According to ML-r2SCAN meta-GGA, La2Ir3Ge5 (Ibam) has an energy of the lowest-lying plasmon of 16.2 eV.